ML-PBEsol predicts that tetragonal GdNi2P2C [I4/mmm] has a room-temperature resistivity of 35.2 uOhm cm.
ML-PBEsol+SOC gives orthorhombic Ba3Al2In2 [Immm] a room-temperature resistivity of 118 uOhm cm.
ML-r²SCAN gives monoclinic Dy7ErSc14Al2Ir24 [P2/m] a room-temperature resistivity of 6.5 uOhm cm.
ML-r²SCAN predicts that MnC3 [R-3m] has a room-temperature resistivity of 33.9 uOhm cm.
ML-r²SCAN predicts that tetragonal ScPd2Ge2 [I4/mmm] has a room-temperature resistivity of 25.3 uOhm cm.
ML-r²SCAN gives hexagonal LaPdAl [P-62m] a room-temperature resistivity of 62 uOhm cm.
ML-r²SCAN predicts that hexagonal SrN [P63/mmc] has a room-temperature resistivity of 52 uOhm cm.
ML-PBEsol gives tetragonal RbHf2Mg7Mn7Al7S32 [P4/mmm] a room-temperature resistivity of 147 uOhm cm.
ML-PBEsol predicts that monoclinic NaCaCr2H6 [Cm] has a room-temperature resistivity of 70 uOhm cm.
ML-PBEsol+SOC predicts that Ta2AlN [P63/mmc] has a room-temperature resistivity of 20.9 uOhm cm.
ML-PBEsol predicts that trigonal V3Mn2Rh [P321] has a room-temperature resistivity of 39.8 uOhm cm.
ML-PBEsol predicts that trigonal Nb4HS8 [P3m1] has a room-temperature resistivity of 143 uOhm cm.
ML-r²SCAN predicts that tetragonal Pd5AgGe [P4/mmm] has a room-temperature resistivity of 6.9 uOhm cm.
ML-r²SCAN gives tetragonal La5In3 [I4/mcm] a room-temperature resistivity of 200 uOhm cm.
ML-r²SCAN gives orthorhombic Sc2Ag [Pnma] a room-temperature resistivity of 100 uOhm cm.
ML-r²SCAN predicts that rhombohedral SnAl4 [R-3m] has a room-temperature resistivity of 5.3 uOhm cm.
ML-r²SCAN predicts that cubic Cu2ZrGa [Fm-3m] has a room-temperature resistivity of 17.3 uOhm cm.
ML-r²SCAN predicts that tetragonal Nb5PdC2 [P42/mnm] has a room-temperature resistivity of 86 uOhm cm.
ML-PBEsol predicts that tetragonal FeCo5In4 [P4/mmm] has a room-temperature resistivity of 15.6 uOhm cm.
ML-r²SCAN predicts that rhombohedral Cu2AuIn4 [R-3m] has a room-temperature resistivity of 7.6 uOhm cm.
ML-r²SCAN gives tetragonal SrNiSi3 [I4mm] a room-temperature resistivity of 19.1 uOhm cm.
ML-r²SCAN gives tetragonal Li6Th3Fe3H6Pt4 [I4/mmm] a room-temperature resistivity of 44.4 uOhm cm.
ML-r²SCAN gives orthorhombic Ho2Te3Pb3 [Pmmm] a room-temperature resistivity of 43.7 uOhm cm.
ML-r²SCAN gives BaAc2Cu2Sb4P2 [P-3m1] a room-temperature resistivity of 37.6 uOhm cm.